Machine-learning estimates, not calculations

1. WSi$_2$(001)/SrZrN$_2$(10$\bar{1}$4): ML-predicted r²SCAN+rVV10 (remark: this method failed a lab check: work of separation) interface separation energy 1.3 J m⁻²
2. AgInS$_2$(110)/ZnSnP$_2$(110): ML-predicted r²SCAN+rVV10 interface separation energy 1.5 J m⁻²
3. CaTiO$_3$(001)/NdRhO$_3$(100): ML-predicted r²SCAN+rVV10 interface separation energy 2.95 J m⁻²
4. olivine-structured BeAl$_2$O$_4$(100) with a Mo(110) overlayer: ML-predicted r²SCAN+rVV10 (remark: this method failed a lab check: a work of adhesion's change between two substrates) work of interfacial separation per unit area 1.91 J m⁻²
5. Pm-3m TiTc(111) on Imm2 Cu2GeTe3(101): ML-predicted r²SCAN+rVV10 interface separation energy 3.69 J m⁻²
6. NdHg(110)/Ta$_3$N$_5$(001): ML-predicted r²SCAN+rVV10 (remark: this method failed a lab check: work of separation) interface separation energy 2.58 J m⁻²
7. SrHCl(001)/CuScO$_2$(11$\bar{2}$0): ML-predicted r²SCAN+rVV10 interface separation energy 0.45 J m⁻²
8. TaN(11$\bar{2}$0) (P$\bar{6}$m2)/hexagonal Co(10$\bar{1}$0): ML-predicted r²SCAN+rVV10 interface separation energy 3.75 J m⁻²
9. Zr$_5$Si$_3$(10$\bar{1}$0)/Pb$_2$O$_3$(100): ML-predicted r²SCAN+rVV10 (remark: this method failed a lab check: work of separation) interface separation energy 3.91 J m⁻²
10. BaMg$_2$Sb$_2$(0001)/PtS$_2$(0001): ML-predicted r²SCAN+rVV10 interface separation energy 0.56 J m⁻²
11. Fm-3m CoSi2(110) on P6/mmm Li3N(10-10): ML-predicted r²SCAN+rVV10 (remark: this method failed a lab check: work of separation) interface separation energy 1.48 J m⁻²
12. Ti$_5$Si$_4$(100)/MgB$_2$(10$\bar{1}$0): ML-predicted r²SCAN+rVV10 interface separation energy 4.38 J m⁻²
13. Pm-3m PrMg(100) on F-43m AlAs(110): ML-predicted r²SCAN+rVV10 (remark: this method failed a lab check: work of separation) interface separation energy 1.87 J m⁻²
14. MoC(11$\bar{2}$0)/TaNi$_3$(010): ML-predicted r²SCAN+rVV10 interface separation energy 4.56 J m⁻²
15. SiTe$_2$(0001)/TiO(20$\bar{1}$): ML-predicted r²SCAN+rVV10 interface separation energy 1.87 J m⁻²
16. Im-3m W(111) on Fm-3m LaN(100): ML-predicted r²SCAN+rVV10 (remark: this method failed a lab check: work of separation) interface separation energy 2.87 J m⁻²